Values estimated by a neural network for known or invented materials (not first-principles results)

triclinic Cu$_3$Ga$_2$Al$_9$O$_{18}$ (P$\bar{1}$) by ML-r²SCAN => mean electron mass 0.53 electron masses
tetragonal Sc$_2$Ge$_5$ (100) (P$\bar{4}$m2) by ML-r²SCAN => surface energy 0.97 J/m²
cubic RhAl (rhodium aluminide) (P2$_1$3), Rh–Al antisite pair, charge: 0 by ML-r²SCAN => energy to exchange two nearby atoms 3.15 eV
triclinic V$_6$TiO$_{12}$ (P$\bar{1}$) by ML-r2SCAN+U => hole mass 4.3 m_e
tetragonal BaMnSnPdF$_8$ (I4/mcm) by ML-r²SCAN => estimated band gap 1.31 eV
tetragonal ScSbO$_4$ (P$\bar{4}$2$_1$m) by ML-r2SCAN+rVV10, averaged at 300 K => mean hole mass 2.01 mₑ
orthorhombic TiSi$_2$S$_6$ (Pbca) by ML-r²SCAN => hole mass 1.70 m_e
monoclinic Zn$_5$Mg$_{24}$MnO$_{30}$ (C2/m) by ML-r2SCAN+U => energy of formation -2.76 eV per atom